Machine-learning estimates for possibly hypothetical materials (not first-principles results)

We ran ML-r²SCAN with HSE06 band edges on Si (100) covered by ZrVSi, with C segregated at the interface (remark: this method failed a lab check) and found that its electron injection barrier is 0.3 eV.